* Sn2TeS6 [C2/m], Sb_Te, in the growth that favours it most: ML-r2SCAN+rVV10 with HSE06 band edges (remark: further charges may be stable) ΔHf (EF = E_VBM + Eg/2) 0.06 eV
* tungsten diselenide (WSe2) [P6_3/mmc], Bi_i: an ML model of the study of a defect (r2SCAN+rVV10, against HSE06's band edges) (remark: further charges may be stable) defect formation energy at mid-gap under the most favorable growth conditions 4.60 eV
* Ti3O3N2 [Cmcm], F_O: an ML model of the study of a defect (r2SCAN+rVV10, against HSE06's band edges, with one trapped carrier's self-interaction removed) (remark: further charges may be stable) defect formation energy at mid-gap under the most favorable growth conditions -0.64 eV
* Sr5Ga6O14 [P21/c], Li on Ga's site, in the growth that favours it most: ML-r2SCAN with HSE06 band edges (remark: further charges may be stable) ΔHf (EF = E_VBM + Eg/2) 1.37 eV
* Fe2Cs4S5 [P-1], v_Fe, in the growth that favours it most: ML-r2SCAN+rVV10 with HSE06 band edges (remark: further charges may be stable) ΔHf (EF = E_VBM + Eg/2) 1.05 eV
* LuTaO4 [P2/c], Pd on Lu's site, in the growth that favours it most: ML-r2SCAN with HSE06 band edges (remark: further charges may be stable) ΔHf (EF = E_VBM + Eg/2) 1.36 eV
* CaAlO(BO3) [Ccc2], Ta on Ca's site, in the growth that favours it most: ML-r2SCAN with HSE06 band edges (remark: further charges may be stable) ΔHf (EF = E_VBM + Eg/2) 0.59 eV
* ordered AgGaSe0.5S1.5 [C2], Pd_Ga: an ML model of the study of a defect (r2SCAN, against HSE06's band edges) (remark: further charges may be stable) defect formation energy at mid-gap under the most favorable growth conditions 1.71 eV
* K2SnSe2 [P21/c], Nb on Sn's site: an ML model of the study of a defect (r2SCAN+rVV10, against HSE06's band edges, with one trapped carrier's self-interaction removed) (remark: further charges may be stable) defect formation energy at mid-gap under the most favorable growth conditions 2.04 eV
* V2O9Se2 [P2_1/c], Pd_V, in the growth that favours it most: ML-r2SCAN+rVV10 with HSE06 band edges (remark: further charges may be stable) ΔHf (EF = E_VBM + Eg/2) 2.88 eV
* WMoSe2S2 [P-6m2], Fe on W's site, in the growth that favours it most: ML-r2SCAN+rVV10 with HSE06 band edges (remark: further charges may be stable) ΔHf (EF = E_VBM + Eg/2) 2.00 eV
* MgSr2TeO6 [C2/m], Zn_Mg, in the growth that favours it most: ML-r2SCAN with HSE06 band edges (remark: further charges may be stable) ΔHf (EF = E_VBM + Eg/2) 0.08 eV
* CdSnF6 [R-3], Al on Sn's site, in the growth that favours it most: ML-r2SCAN with HSE06 band edges (remark: further charges may be stable) ΔHf (EF = E_VBM + Eg/2) 0.67 eV
* PaSr2Cs3Se6 [C2/m], Sr_i, in the growth that favours it most: ML-r2SCAN with HSE06 band edges (remark: further charges may be stable) ΔHf (EF = E_VBM + Eg/2) 1.25 eV
* Ge3Ir2Te3 [R-3], F_Te, in the growth that favours it most: ML-r2SCAN with HSE06 band edges (remark: further charges may be stable) ΔHf (EF = E_VBM + Eg/2) 2.28 eV
* HfSm2S5 [Pnma], F_S, in the growth that favours it most: ML-r2SCAN with HSE06 band edges (remark: further charges may be stable) ΔHf (EF = E_VBM + Eg/2) 0.05 eV
* zinc pyroarsenate (Zn2As2O7) [C2/c], H_i, in the growth that favours it most: ML-r2SCAN with HSE06 band edges (remark: further charges may be stable) ΔHf (EF = E_VBM + Eg/2) 0.15 eV
* BeZn4Te4O [Imm2], O vacancy, in the growth that favours it most: ML-r2SCAN+rVV10 with HSE06 band edges (remark: further charges may be stable) ΔHf (EF = E_VBM + Eg/2) 1.46 eV
* CdCeBa2S5 [Cmc2_1], Cd_Ba, in the growth that favours it most: ML-r2SCAN+rVV10 with HSE06 band edges (remark: further charges may be stable) ΔHf (EF = E_VBM + Eg/2) 0.95 eV
* Y7LaO12 [C2/c], Zr_Y, in the growth that favours it most: ML-r2SCAN with HSE06 band edges (remark: further charges may be stable) ΔHf (EF = E_VBM + Eg/2) -1.29 eV
* ordered InAs0.5P0.5 [P-4m2], P_i, in the growth that favours it most: ML-r2SCAN+rVV10 with HSE06 band edges (remark: further charges may be stable) ΔHf (EF = E_VBM + Eg/2) 2.55 eV
* H20IrC26N6O11 [P-1], v_Ir, in the growth that favours it most: ML-r2SCAN with HSE06 band edges (remark: further charges may be stable) ΔHf (EF = E_VBM + Eg/2) 2.89 eV
* Au3NbTe4 [P-43m], N on Te's site, in the growth that favours it most: ML-r2SCAN+rVV10 with HSE06 band edges (remark: further charges may be stable) ΔHf (EF = E_VBM + Eg/2) 2.83 eV
* scandium tantalate (ScTaO4) [C2/c], B_i: an ML model of the study of a defect (r2SCAN, against HSE06's band edges, with one trapped carrier's self-interaction removed) (remark: further charges may be stable) defect formation energy at mid-gap under the most favorable growth conditions -0.36 eV
* InCu2LaO5 [P1], v_In, in the growth that favours it most: ML-r2SCAN with HSE06 band edges (remark: further charges may be stable) ΔHf (EF = E_VBM + Eg/2) 2.46 eV
* ordered In0.25Al0.75Sb [P-43m], Sn_In, in the growth that favours it most: ML-r2SCAN+rVV10 with HSE06 band edges (remark: further charges may be stable) ΔHf (EF = E_VBM + Eg/2) 0.34 eV
* SrCa3Si2 [Pmc21], Ca on Sr's site, in the growth that favours it most: ML-r2SCAN with HSE06 band edges (remark: further charges may be stable) ΔHf (EF = E_VBM + Eg/2) -0.04 eV
* CsTlF4 [Pbcm], Co on Tl's site: an ML model of the study of a defect (r2SCAN, against HSE06's band edges) (remark: further charges may be stable) defect formation energy at mid-gap under the most favorable growth conditions 0.12 eV
* lithium scandate (LiScO2) [R-3m], v_Li, in the growth that favours it most: ML-r2SCAN with HSE06 band edges (remark: further charges may be stable) ΔHf (EF = E_VBM + Eg/2) -0.17 eV
* CrVF5 [C2/c], interstitial H, in the growth that favours it most: ML-r2SCAN with HSE06 band edges (remark: further charges may be stable) ΔHf (EF = E_VBM + Eg/2) 1.46 eV
* Cu2GaAlO4 [P-3m1], Mg on Cu's site, in the growth that favours it most: ML-r2SCAN with HSE06 band edges (remark: further charges may be stable) ΔHf (EF = E_VBM + Eg/2) 2.88 eV
* Ag2BaGeSe4 [I222], Sr_Ag, in the growth that favours it most: ML-r2SCAN+rVV10 with HSE06 band edges (remark: further charges may be stable) ΔHf (EF = E_VBM + Eg/2) 1.53 eV